# Learned estimates of DFT results for real and hypothetical materials (not simulated directly)

We ran ML-r²SCAN+rVV10 on amorphous Fe46Hf43Si11 oxide (remark: a learned potential made the glass) and found that its modulus of elasticity is 113 GPa. We ran ML-r²SCAN with hybrid band edges on the a-Al$_{0.7}$Y$_{0.3}$O$_{1.09}$N$_{0.27}$/4H-SiC heterojunction (remark: a learned potential made the glass; this method failed a lab check) and found that its CBO (Al$_{0.7}$Y$_{0.3}$O$_{1.09}$N$_{0.27}$ relative to 4H-SiC) is 0.59 eV.